# Surrogate-model predictions for possibly hypothetical materials (not calculations)

Calculations on non-crystalline 52.3ZrO2-34.1PbO-13.6La2O3 (mol%) with ML-r²SCAN+rVV10 (remark: a learned potential made the glass) yield an E_form of -3.09 eV/atom.

With ML-r²SCAN+rVV10, we obtain for non-crystalline 52TeO2-48SiO2 (mol%) (remark: a learned potential made the glass) an E_form of -1.95 eV/atom.

Calculations on amorphous B43Si29Al28 oxide with ML-r²SCAN+rVV10 (remark: a learned potential made the glass) yield an E_form of -2.82 eV/atom.

Calculations on amorphous Mg90Mo10 oxynitride with 79% N with ML-r²SCAN+rVV10 (remark: a learned potential made the glass) yield an E_form of -1.23 eV/atom.